Rough figures, taken from calculations and perturbed at random

formula  symmetry  system  functional  remark  result
baddeleyite-type HfO₂  -  silicon–magnesium defect pair (Si_Hf–Mg_Hf)  approximate HSE06  some electrons of Mg_Hf–Si_Hf(-4) may be the host's own; Mg_Hf–Si_Hf(-4) may not be converged; some electrons of Si_Hf(-2) may be the host's own  pair binding energy for Mg_Hf²⁻ + Si_Hf²⁻ ⇌ (Mg_Hf-Si_Hf)⁴⁻ (> 0 is attractive) -0.32 eV
diamond cubic Si  -  tellurium–tellurium defect pair (Te_Si–Te_Si)  approximate HSE06  -  pair binding energy for neutral pair from neutral constituents (> 0 is attractive) 1.06 eV
β-Si₃N₄  -  oxygen–carbon defect pair (Oᵢ–C_Si)  approximate HSE06  C_Si–O_i can rearrange into a lower defect; the host may rearrange around O_i(-2)  pair binding energy for C_Si⁰ + Oᵢ²⁻ ⇌ (C_Si-Oᵢ)²⁻ (> 0 is attractive) 1.45 eV
HfZrO4  Pc  vacancy of Hf next to a vacancy of O, an ordered alloy  approximate HSE06  v_Hf can rearrange into a lower defect  pair binding energy for Va_Hf⁴⁻ + Va_O²⁺ ⇌ (Va_Hf-Va_O)²⁻ (> 0 is attractive) 2.81 eV